Values estimated by a neural network for known or invented materials (not first-principles results):

Task: estimate the ML-r2SCAN+rVV10 result for RaMg2Se3 (space group Immm, no. 71).
Answer: pressure coefficient of the band gap dE_g/dP -28 meV/GPa